# Predictions of a model fitted to DFT for real and hypothetical materials (not first-principles results)

At the ML-HSE06 level, a lithium-on-strontium substitution (Li_Sr) in orthorhombic SnSr2 in #62 (remark: further charges may be stable) shows a charge-state transition level (+1/0) referenced to the VBM of 0.01 eV.

At the ML-r²SCAN+rVV10 with HSE06 band edges level, rhombohedral Ga2O3 (01-12) on a Ni2O3 (01-12) [R-3c] substrate shows a valence band step from Ni2O3 to Ga2O3 of -1.43 eV.

According to ML-HSE06, monoclinic GaInZn2O5 in #8 has an estimated band gap of 2.75 eV.

According to ML-GGA-PBEsol, Zr6C5 in C2/m has a formation energy from the elements of -0.91 eV atom⁻¹.

According to ML-r²SCAN, tetragonal BiNi8Zn12Ta3 in #123 has a shear modulus G of 54 GPa.

According to ML-r²SCAN+rVV10 with HSE06 band edges, Fm-3m TiN(100) on I-4 InPS4(100) (remark: this method failed a lab check) has an n-type barrier height of 1.26 eV.

According to ML-r²SCAN+rVV10, tetragonal Ba3In2O6 (001) on tetragonal CuInS2 (101) (remark: this method failed a lab check) has a work per unit area to separate the interface into two free surfaces of 0.73 J m⁻².

At the ML model of a dielectric-dependent hybrid + SOC level, PbZr0.75Ge0.25O3/SrZrO3 on BiScO3(001) (remark: this method failed a lab check) shows a valence band step from SrZrO3 to PbZr0.75Ge0.25O3 of 1.26 eV.